Predictions of a model fitted to DFT

Within ML-r²SCAN with HSE06's shift, amorphous La50Pb40Zr10 oxide (remark: a learned potential made the glass; this method failed a lab check) is found to have an estimated E_Tauc of 2.9 eV.
Within ML-r²SCAN with HSE06's shift, melt-quenched amorphous ZrO2–P2O5–SiO2 (62.9 mol% ZrO2, 12.4 mol% P2O5, 24.7 mol% SiO2) (remark: a learned potential made the glass; this method failed a lab check) is found to have an estimated E_Tauc of 5.5 eV.
melt-quenched amorphous In21Ag12S67 (at.%) was studied in ML-r²SCAN with HSE06's shift (remark: a learned potential made the glass; this method failed a lab check), where its estimated E_Tauc equals 1.5 eV.
Within ML-r²SCAN with HSE06's shift, a-Bi80Sb20 (remark: a learned potential made the glass; this method failed a lab check) is found to have an estimated E_Tauc of 0.7 eV.
melt-quenched amorphous Y2O3–Ta2O5 (75 mol% Y2O3, 25 mol% Ta2O5) was studied in ML-r²SCAN with HSE06's shift (remark: a learned potential made the glass; this method failed a lab check), where its estimated E_Tauc equals 5.1 eV.
Within ML-r²SCAN with HSE06's shift, amorphous Ni37Si34Hf29 oxide (remark: a learned potential made the glass; this method failed a lab check) is found to have an estimated E_Tauc of 5.1 eV.
Within ML-r²SCAN with HSE06's shift, melt-quenched amorphous In22As27Se51 (at.%) (remark: a learned potential made the glass; this method failed a lab check) is found to have an estimated E_Tauc of 1.3 eV.
melt-quenched amorphous Si0.8Ca0.2O1.14N0.44 was studied in ML-r²SCAN with HSE06's shift (remark: a learned potential made the glass; this method failed a lab check), where its estimated E_Tauc equals 5.6 eV.
Within ML-r²SCAN with HSE06's shift, melt-quenched amorphous Bi2O3–P2O5–La2O3–Ta2O5 (75 mol% Bi2O3, 12 mol% P2O5, 10 mol% La2O3, 3 mol% Ta2O5) (remark: a learned potential made the glass; this method failed a lab check) is found to have an estimated E_Tauc of 3.4 eV.
melt-quenched amorphous Si0.5Al0.5O0.97N0.52 was studied in ML-r²SCAN with HSE06's shift (remark: a learned potential made the glass; this method failed a lab check), where its estimated E_Tauc equals 5.3 eV.
melt-quenched amorphous SiO2–Al2O3–Y2O3 (71.8 mol% SiO2, 19.9 mol% Al2O3, 8.3 mol% Y2O3) was studied in ML-r²SCAN with HSE06's shift (remark: a learned potential made the glass; this method failed a lab check), where its estimated E_Tauc equals 6.5 eV.
amorphous Ge34P24Se21S21 was studied in ML-r²SCAN with HSE06's shift (remark: a learned potential made the glass; this method failed a lab check), where its estimated E_Tauc equals 1.1 eV.
Within ML-r²SCAN with HSE06's shift, melt-quenched amorphous Al0.54B0.46O1.02N0.32 (remark: a learned potential made the glass; this method failed a lab check) is found to have an estimated E_Tauc of 5.5 eV.
amorphous Si66Zr34 oxynitride with 32% N was studied in ML-r²SCAN with HSE06's shift (remark: a learned potential made the glass; this method failed a lab check), where its estimated E_Tauc equals 4.0 eV.
Within ML-r²SCAN with HSE06's shift, melt-quenched amorphous Si0.62Al0.24Y0.14O1.06N0.5 (remark: a learned potential made the glass; this method failed a lab check) is found to have an estimated E_Tauc of 5.1 eV.
Within ML-r²SCAN with HSE06's shift, amorphous B62Ca38 oxide (remark: a learned potential made the glass; this method failed a lab check) is found to have an estimated E_Tauc of 6.7 eV.